Values estimated by a neural network for materials that may not exist

1. cubic AlCoFeNi [F-43m]: ML-DFT-r2SCAN vibrational free energy (100 K) 41.7 meV/atom
2. cubic ScCa3N3 [P213]: ML-DFT-r2SCAN vibrational free energy (100 K) 54.5 meV/atom
3. tetragonal ZrSrNiO4 [I4mm]: ML-DFT-r2SCAN vibrational free energy (100 K) 54.4 meV/atom
4. cubic Lu2SrO4 [Fd-3m]: ML-DFT-r2SCAN vibrational free energy (100 K) 50.9 meV/atom
5. rhombohedral Ca2TeS [R3m]: ML-r2SCAN+rVV10 vibrational free energy (100 K) 23.6 meV/atom
6. Cs3W2O7F [P63/mmc]: ML-DFT-r2SCAN vibrational free energy (100 K) 48.2 meV/atom
7. monoclinic SiAsTe3 [P21/m]: ML-r2SCAN+rVV10 vibrational free energy (100 K) 15.8 meV/atom
8. Se5Pt3 [P63/mcm]: ML-DFT-r2SCAN vibrational free energy (100 K) 23.8 meV/atom